Approximate values from a learned model for real and hypothetical materials

ML-r2SCAN predicts that trigonal Ge5Na3PS14 (10-12) (P321, #150) has a surface formation energy of 0.31 J m-2.

ML-HSE06 gives monoclinic Mg2O8Si3 (111) (C2/m, #12) (from the bulk band edges) a VBM depth below vacuum of 8.25 eV.